Surrogate-model predictions

* orthorhombic Ag3Sn (100) with a cubic LaB6 (111) overlayer: ML-r²SCAN+rVV10 work of separation 1.29 J/m²
* SiO2 (110) (I-42d) with a scheelite CaWO4 (112) overlayer: ML-r²SCAN+rVV10 work of separation 1.75 J/m²
* CuZn (110) coating on V-ended V3Si (111) (A15 type): ML-r²SCAN+rVV10 (remark: this method has passed no lab check, and failed one on pairs that react) work of separation 3.61 J/m²
* bcc Nb (110) with a monoclinic HfTe3 (001) overlayer: ML-r²SCAN+rVV10 work of separation 1.86 J/m²
* rhombohedral As (0001) with a hexagonal Pt2Si3 (0001) overlayer: ML-r²SCAN+rVV10 work of separation 1.71 J/m²
* orthorhombic FeAl3Si2 (001) with an orthorhombic PtSi (100) overlayer: ML-r²SCAN+rVV10 work of separation 3.27 J/m²
* tetragonal NbPd3 (001) with a hexagonal CuS (0001) overlayer: ML-r²SCAN+rVV10 work of separation 2.84 J/m²
* cubic InP (110) with a hexagonal WN (10-10) overlayer: ML-r²SCAN+rVV10 (remark: this method failed a lab check: work of separation) work of separation 0.59 J/m²
* fcc Ac (100) with a hcp Tl (10-10) overlayer: ML-r²SCAN+rVV10 work of separation 1.48 J/m²
* δ-NbN (100) with a hexagonal NbAu2 (11-20) overlayer: ML-r²SCAN+rVV10 work of separation 2.54 J/m²
* Co(0001) on TiSi2(001) (C49 structure): ML-r²SCAN+rVV10 (remark: this method has passed no lab check, and failed one on pairs that react) work of separation 3.97 J/m²
* orthorhombic BaMgF4 (010) with a tetragonal Sn (101) overlayer: ML-r²SCAN+rVV10 (remark: this method failed a lab check: work of separation) work of separation 0.27 J/m²
* hexagonal V2AlC (0001) with a hexagonal LaCu2 (0001) overlayer: ML-r²SCAN+rVV10 work of separation 3.72 J/m²
* P63/mmc Mg(10-11) on Pmc21 AlGaN2(100) [wurtzite (11-20)]: ML-r²SCAN+rVV10 (remark: this method failed a lab check: work of separation) work of separation 1.82 J/m²
* cubic FeRh (110) with a rock-salt InTe (110) overlayer: ML-r²SCAN+rVV10 work of separation 2.02 J/m²
* P-3m1 Li2CeN2(0001) on I4/mmm OsAl2(101): ML-r²SCAN+rVV10 work of separation 1.79 J/m²
* tetragonal SrO2 (001) with a C15 ScNi2 (110) overlayer: ML-r²SCAN+rVV10 (remark: this method failed a lab check: work of separation) work of separation 4.89 J/m²
* cubic Cu3Au (111) with a bcc W (111) overlayer: ML-r²SCAN+rVV10 work of separation 3.63 J/m²
* hexagonal Hf (0001) with a monoclinic MoO2 (010) overlayer: ML-r²SCAN+rVV10 work of separation 4.26 J/m²
* orthorhombic ZrGe2 (010) with an orthorhombic Pd7Se4 (100) overlayer: ML-r²SCAN+rVV10 work of separation 2.95 J/m²
* orthorhombic NiGe (001) with a hexagonal Be (10-10) overlayer: ML-r²SCAN+rVV10 work of separation 2.41 J/m²
* V (110) coating on C (001) (diamond structure): ML-r²SCAN+rVV10 (remark: this method failed its lab check) work of separation 5.22 J/m²
* hexagonal WSe2 (0001) with a tetragonal V3B2 (110) overlayer: ML-r²SCAN+rVV10 (remark: this method failed a lab check: work of separation) work of separation 1.77 J/m²
* monoclinic Bi2In4S9 (001) with a tetragonal Sr2TiO4 (001) overlayer: ML-r²SCAN+rVV10 work of separation 0.85 J/m²